ML-r²SCAN+rVV10 predicts that P63/mmc Zr2N2S(0001) on Pm-3n Nb3Sn(110), fit 4 (remark: this method failed a lab check) has a separation work of 3.38 J/m².